Within ML-r2SCAN+rVV10, orthorhombic ErBi8Ru2SI5 [Pmmn] (temperature: 300 K) is found to have a median mean free path of heat-carrying phonons of 11.8 nm.
Within ML-r2SCAN+rVV10, amorphous P4Se65S31 (remark: a learned potential made the glass) is found to have a mean bond length of 2.260 Å.